Surrogate-model predictions

Within ML-predicted r2SCAN+rVV10, the Ta2Ni(211)/PtTe(0001) interface is found to have a work per unit area to separate the interface into two free surfaces of 2.29 J/m².

the DyH2(111)/SrPd5(0001) interface was studied in ML-predicted r2SCAN+rVV10, where its work per unit area to separate the interface into two free surfaces equals 2.96 J/m².